Machine-learning estimates, not calculations

compound  symmetry  case  functional  remark  result
zinc-blende BAs  -  Sb_i carrying total charge +1  surrogate HSE06  -  migration enthalpy 1.91 eV
Ga2O3  C2/m  Mo migration by the interstitial mechanism, β-phase, charge +3  surrogate r2SCAN  -  energy barrier for diffusion (excluding formation) 1.38 eV
zinc-blende GaP  F-43m  V_Ga-Cr_i pair  ML-HSE06  shallow levels aren't counted  transition level above valence band (0/-1) 0.47 eV
anatase TiO2  I41/amd  C_Ti-S_O complex  ML-HSE06  -  binding energy (positive if they attract) (C_Ti(0) + S_O(+4) → C_Ti–S_O(+4)) 2.49 eV
wurtzite AlN  -  Zn on Al's site next to interstitial Li  ML-estimated HSE06  -  binding energy of the 0 complex 0.91 eV
GaAs  F-43m  Br migration by the vacancy mechanism, zinc-blende, on As's site, paired with a vacancy of As, charge +3  ML-predicted r2SCAN  -  migration barrier 2.44 eV
bixbyite Y2O3  -  C on O's site next to F on O's site  surrogate HSE06  -  fixed-charge binding energy for C_O(-1) + F_O(+1) → C_O–F_O(0) 0.49 eV
zinc-blende ZnTe  -  N_i defect and Sn substituting for Zn side by side  ML-predicted HSE06  -  fixed-charge binding energy for Sn_Zn(+2) + N_i(-1) → Sn_Zn–N_i(+1) 1.04 eV
tetragonal SnO  -  Sb on Sn's site next to interstitial Cl  estimated HSE06  -  pair binding energy (Sb_Sn(+1) + Cl_i(+1) → Sb_Sn–Cl_i(+2)) -0.09 eV
cubic diamond (C)  -  complex of a Ti_C substitution and a vacant carbon site  ML-estimated HSE06  -  reaction energy gain for Ti_C(0) + v_C(0) → Ti_C–v_C(0) 7.36 eV
alpha-Al2O3  R-3c  one Cu atom in an interstitial position paired with substitutional Br on the O site at nearest-neighbour distance  ML-predicted HSE06  shallow levels aren't counted  transition level above valence band (+2/0) 6.56 eV
4H-SiC  -  one Ag atom in place of a host C atom immediately neighbouring Si on the C sublattice  ML-HSE06  shallow levels aren't counted  position of the -1/-2 level above the VBM 2.44 eV